Estimated by a model fitted to DFT

copper scandium oxide (10-10) with a molybdenum phosphide (10-11) overlayer / ML-r²SCAN+rVV10 (remark: this method failed a lab check: work of separation) / work of separation: 1.16 J m⁻²
Ti3O(0001) with a cesium(100) overlayer / ML-r²SCAN+rVV10 / work of separation: 0.82 J m⁻²
Fe3Al2Si4(021) with a polonium(100) overlayer / ML-r²SCAN+rVV10 / work of separation: 1.37 J m⁻²
NdRhO3(001) with a zinc aluminate (110) overlayer / ML-r²SCAN+rVV10 / work of separation: 2.71 J m⁻²
barium oxide (100) with a dirhodium phosphide (111) overlayer / ML-r²SCAN+rVV10 (remark: this method failed a lab check: work of separation) / work of separation: 0.9 J m⁻²
La2BiO2(103) with a HfRu(110) overlayer / ML-r²SCAN+rVV10 / work of separation: 2.09 J m⁻²
copper indium diselenide (101) with a TmTl(110) overlayer / ML-r²SCAN+rVV10 (remark: this method failed a lab check: work of separation) / work of separation: 1.66 J m⁻²
platinum ditelluride (0001) with a diyttrium carbide (10-14) overlayer / ML-r²SCAN+rVV10 / work of separation: 1.66 J m⁻²
SrIn2P2(0001) with a cubic zirconia(111) overlayer / ML-r²SCAN+rVV10 / work of separation: 0.9 J m⁻²
RbErS2(0001) with a silver(100) overlayer / ML-r²SCAN+rVV10 (remark: this method failed a lab check: work of separation) / work of separation: 0.29 J m⁻²
K3OI(100) with an iron(110) overlayer / ML-r²SCAN+rVV10 (remark: this method failed a lab check: work of separation) / work of separation: 1.46 J m⁻²
R-3m Ti5Al2C3(0001) on R-3m Ba2NF(01-12) / ML-r²SCAN+rVV10 (remark: this method failed a lab check: work of separation) / work of separation: 0.68 J m⁻²
Pm-3m TbHg(111) on P63/mmc C(0001) / ML-r²SCAN+rVV10 / work of separation: 0.95 J m⁻²
gallium phosphide (110) with a platinum diselenide (0001) overlayer / ML-r²SCAN+rVV10 (remark: this method failed a lab check: work of separation) / work of separation: 0.27 J m⁻²
Pmc21 AlGaN2(110) [wurtzite (10-10)] on P4/mbm RbAlF4(100) / ML-r²SCAN+rVV10 / work of separation: 1.31 J m⁻²
I4/mmm Sr2ZnN2(110) on I-42d ZnCN2(110) / ML-r²SCAN+rVV10 / work of separation: 1.3 J m⁻²